Estimates, from a fitted model

We note that Ca$_{0.63}$Na$_{0.37}$Fe$_{2}$As$_{2}$ (calcium sodium iron arsenide) (I4/mmm, No. 139) has an ML-estimated lattice constant c of 9.17 Å.
We note that intermetallic Y$_{0.5}$Zr$_{0.5}$ (P6$_{3}$/mmc, No. 194) has an ML-estimated lattice constant c of 5.57 Å.